Estimated by a model fitted to DFT

[ML-estimated r2SCAN+rVV10] Pd(001) on top of C54-structured TiSi2(111) (remark: this method has passed no lab check, and failed one on pairs that react): work of separation = 4.32 J/m²
[ML-estimated r2SCAN+rVV10] NdCd(110) [Pm-3m] covered by SrSn(111) [Cmcm]: work of separation = 1.52 J/m²
[ML-estimated r2SCAN+rVV10] ZrO2(001) [P42/nmc] covered by GeAsSe(001) [Pnna]: work of separation = 0.46 J/m²
[ML-estimated r2SCAN+rVV10] Co(0001) on top of LaScO3(001) (remark: this method failed a lab check: a work of adhesion's change between two substrates): work of separation = 1.54 J/m²
[ML-estimated r2SCAN+rVV10] RuTe2(111) [Pa-3] covered by HfB12(111) [Fm-3m] (remark: this method failed a lab check: work of separation): work of separation = 2.56 J/m²
[ML-estimated r2SCAN+rVV10] Fm-3m KBr(100) on P42/m PdS(001): work of separation = 0.46 J/m²
[ML-estimated r2SCAN+rVV10] AlF3(10-14) [R-3c] covered by Ba2HfS4(001) [I4/mmm]: work of separation = 0.46 J/m²
[ML-estimated r2SCAN+rVV10] R3m InSe(0001) on P63/mmc MnTe(0001): work of separation = 0.29 J/m²
[ML-estimated r2SCAN+rVV10] Zr5Te4(100) [I4/m] covered by NbIr(100) [P4/mmm]: work of separation = 2.45 J/m²
[ML-estimated r2SCAN+rVV10] MoO3(100) [Pnma] covered by PtSn2(110) [Fm-3m] (remark: this method failed a lab check: work of separation): work of separation = 0.42 J/m²
[ML-estimated r2SCAN+rVV10] ZrH2(101) [I4/mmm] covered by PdCu3(111) [Pm-3m]: work of separation = 2.66 J/m²
[ML-estimated r2SCAN+rVV10] Cu(001) on top of Ti-terminated Ti5Si3(10−11) (remark: this method has passed no lab check, and failed one on pairs that react): work of separation = 3.3 J/m²
[ML-estimated r2SCAN+rVV10] Pd(111) on top of Ta2C(01−11) (remark: this method has passed no lab check, and failed one on pairs that react): work of separation = 4.31 J/m²
[ML-estimated r2SCAN+rVV10] P4/mmm FePt(001) on P4132 Ta3Al2C(100): work of separation = 4.52 J/m²
[ML-estimated r2SCAN+rVV10] Cs2P3(001) [Fmmm] covered by BAs(100) [F-43m]: work of separation = 0.54 J/m²
[ML-estimated r2SCAN+rVV10] P63/mmc V2AlC(0001) on P312 SrGeTeO6(11-20) (remark: this method failed a lab check: work of separation): work of separation = 4.73 J/m²
[ML-estimated r2SCAN+rVV10] V5Si3(101) [I4/mcm] covered by TiN(100) [Fm-3m]: work of separation = 2.26 J/m²
[ML-estimated r2SCAN+rVV10] Na3OCl(100) [Pm-3m] covered by Pd3Sn(100) [Pm-3m] (remark: this method failed a lab check: work of separation): work of separation = 1.3 J/m²
[ML-estimated r2SCAN+rVV10] Sb2Se3(101) [Pnma] covered by ZrRh3(110) [Pm-3m] (remark: this method failed a lab check: work of separation): work of separation = 2.55 J/m²
[ML-estimated r2SCAN+rVV10] Fm-3m Co2MnSi(110) on Aem2 Bi2TeO5(100) (remark: this method failed a lab check: work of separation): work of separation = 1.16 J/m²
[ML-estimated r2SCAN+rVV10] MnBi(10-10) [P63/mmc] covered by TaN(10-10) [P-6m2]: work of separation = 1 J/m²
[ML-estimated r2SCAN+rVV10] Rh(001) on top of MoO2(−101) (remark: this method has passed no lab check, and failed one on pairs that react): work of separation = 2.24 J/m²
[ML-estimated r2SCAN+rVV10] FeNi3(110) [Pm-3m] covered by PtSn(10-10) [P63/mmc]: work of separation = 2.83 J/m²
[ML-estimated r2SCAN+rVV10] SrZrO3(100) [Pm-3m] covered by ZrRu(100) [Pm-3m] (remark: this method failed a lab check: work of separation): work of separation = 2.04 J/m²
[ML-estimated r2SCAN+rVV10] TiO2(101) [I41/amd] covered by InSe(0001) [P63/mmc]: work of separation = 0.28 J/m²
[ML-estimated r2SCAN+rVV10] CdTe(110) [F-43m] covered by GdSb(100) [Fm-3m] (remark: this method failed a lab check: work of separation): work of separation = 0.76 J/m²
[ML-estimated r2SCAN+rVV10] SrCl2(111) [Fm-3m] covered by Xe(110) [Fm-3m]: work of separation = 0.13 J/m²
[ML-estimated r2SCAN+rVV10] NaInSe2(10-14) [R-3m] covered by Co2FeAl(110) [Fm-3m] (remark: this method failed a lab check: work of separation): work of separation = 1.26 J/m²
[ML-estimated r2SCAN+rVV10] P6/mmm MgB2(0001) on I-42d CuGaS2(101) (remark: this method failed a lab check: work of separation): work of separation = 1.59 J/m²
[ML-estimated r2SCAN+rVV10] Pm-3m Ti3InN(111) on Pm-3n Nb3Sn(110): work of separation = 3.71 J/m²
[ML-estimated r2SCAN+rVV10] PrHg(110) [Pm-3m] covered by SrRuO3(010) [Pnma]: work of separation = 4.04 J/m²
[ML-estimated r2SCAN+rVV10] CaZrO3(100) [Pnma] covered by ScVO4(101) [I41/amd]: work of separation = 1.5 J/m²